# Predictions of a model fitted to DFT for known or invented materials

When Pt₂Sn₃ on InAs(001) is calculated with ML-r²SCAN, the interface energy per unit area is 0.74 J/m².